Approximate values: calculated results with some random noise added.

Method: approximate r2SCAN meta-GGA; property: migration barrier (in all three dimensions); structure: Ag migration by the vacancy mechanism in Mo (Im-3m, bcc, on Mo's site, paired with a vacancy of Mo); value: about 1.2 eV.
The entry for interstitial ruthenium diffusion in diamond-cubic Ge (charge state 0, unpaired electrons: 2) records the approximate HSE06 hybrid DFT migration barrier (in all three dimensions) as 0.37 eV.
When the calcium–vacancy pair moving on the beryllium sublattice in wurtzite BeO (charge state -2) is treated with approximate HSE06 hybrid DFT, the migration barrier (within the (0 0 1) plane) is about 2.42 eV.
The approximate r2SCAN meta-GGA number for the migration barrier (along [0 0 1]) of interstitial chromium diffusion in orthorhombic Si2N2O (charge state +2, unpaired electrons: 4) is 0.1 eV.
At the approximate r2SCAN meta-GGA level, the migration barrier (in all three dimensions) for O migration by the interstitial mechanism in W (Im-3m, bcc) is 0.20 eV.
Note that the approximate r2SCAN meta-GGA migration barrier (in all three dimensions) for the aluminum–vacancy pair moving on the rhodium sublattice in fcc Rh is about 2.04 eV.
Evaluating the migration barrier (in all three dimensions) for the antimony–vacancy pair moving on the arsenic sublattice in zinc-blende AlAs (charge state -1) with approximate HSE06 hybrid DFT gives about 2.58 eV.
The short answer is that the approximate HSE06 hybrid DFT migration barrier (within the (0 0 1) plane) for interstitial tantalum diffusion in wurtzite ZnO (charge state +3) (remark: In r2SCAN a form with the displaced host atom further from the guest, or the host further rearranged, lies up to 0.6 eV below the lowest compact form; In r2SCAN, at the highest saddle, a mostly filled level lies 0.18 eV above the host's conduction edge, so with that method's gap the defect may not hold this charge there) is about 1.21 eV.
In the approximate r2SCAN meta-GGA description of Na migration by the interstitial mechanism in GaSb (F-43m, zinc-blende, charge +1), the migration barrier (in all three dimensions) is 0.67 eV.
